Estimated by a model fitted to DFT

Crystal, Functional, Remark, Work of separation per unit area [J/m^2]
Fm-3m LiI(111) on P63/mmc BN(0001), estimated r²SCAN+rVV10, -, 0.23
hexagonal Co(0001)/cubic Nb3Sn(111) stack, estimated r²SCAN+rVV10, -, 3.62
bcc Nb(110)/orthorhombic LaInO3(001) stack, estimated r²SCAN+rVV10, this method failed a lab check: work of separation, 3.52
antifluorite Ir2P(100)/L10 MnPt(001) stack, estimated r²SCAN+rVV10, -, 6.29